Surrogate-model predictions

R-3m NaHoS2(0001) on F-43m AlAs(111)A; estimated r2SCAN+rVV10; ideal work of separation 0.83 J/m2
rock-salt NaI(100)/cubic BaSe(100); estimated r2SCAN+rVV10; ideal work of separation 0.55 J/m2